# Estimates from a network trained on simulations for possibly hypothetical materials

rhombohedral Cs3FrBrF18 [R3, #146] by ML-r2SCAN meta-GGA → average electron effective mass 25 m_0
orthorhombic Zr2Sb2PtSe5S5 [I2_12_12_1, #24] by ML-r²SCAN+rVV10 → average electron effective mass 0.6 m_0
triclinic B5O7F [P-1, #2] by ML-r²SCAN+rVV10 → average electron effective mass 0.8 m_0
graţianite (MnBi2S4) by ML-r2SCAN meta-GGA → average electron effective mass 0.4 m_0
orthorhombic TlRbF4 [Pbcm, #57] by ML-r2SCAN meta-GGA → average electron effective mass 0.7 m_0
monoclinic TiMoP3O12 [Cc, #9] by ML-r²SCAN+U → average electron effective mass 5 m_0
monoclinic CsBSe2 [C2/c, #15] by ML-r²SCAN+rVV10 → average electron effective mass 1.2 m_0
triclinic Bi2Ca6K6As3S3 [P-1, #2] by ML-r²SCAN+rVV10 → average electron effective mass 0.8 m_0
monoclinic Ti3Ba2O8 [C2/m, #12] by ML-r2SCAN meta-GGA → average electron effective mass 3 m_0
orthorhombic SnAu2SrS4 [C222_1, #20] by ML-HSE06 + spin-orbit coupling → average electron effective mass 0.4 m_0
orthorhombic GdSeBr [Pmmn, #59] by ML-r²SCAN+rVV10 → average electron effective mass 4 m_0
Sn2Ta2O9 [P2/m] by ML-r2SCAN meta-GGA → average electron effective mass 0.7 m_0
triclinic InCa9Rb4SbSe10 [P-1, #2] by ML-r2SCAN meta-GGA → average electron effective mass 0.7 m_0
tetragonal Pa2YSmO8 [P4_2/mmc, #131] by ML-r2SCAN meta-GGA → average electron effective mass 2.7 m_0
monoclinic CrMnAs2O7 [P2_1/c, #14] by ML-r²SCAN+U → average electron effective mass 0.8 m_0
SrGe2Te3 [Immm] by ML-r²SCAN+rVV10 → average electron effective mass 0.18 m_0
C13H13ClO5 [C2] by ML-r²SCAN+rVV10 → average electron effective mass 8 m_0
monoclinic OsBaK2O6 [C2/m, #12] by ML-r2SCAN meta-GGA → average electron effective mass 1.0 m_0
orthorhombic zinc selenate (ZnSeO4) [P2_12_12_1, #19] by ML-HSE06 with spin-orbit coupling where it matters, over all directions → average electron effective mass 0.5 m_0
monoclinic InMn2CsCl6 [C2/c, #15] by ML-r²SCAN+U+rVV10 → average electron effective mass 3 m_0
monoclinic HfAu2Te3 [C2/m, #12] by ML-r2SCAN meta-GGA → average electron effective mass 0.7 m_0
orthorhombic GaLa3O6 [Cmc2_1, #36] by ML-HSE06 with spin-orbit coupling where it matters, over all directions → average electron effective mass 0.7 m_0
triclinic Cd2CaO4 [P-1, #2] by ML-r²SCAN+U → average electron effective mass 0.5 m_0
orthorhombic CuCaSrO3 [Imm2, #44] by ML-r2SCAN meta-GGA → average electron effective mass 1.7 m_0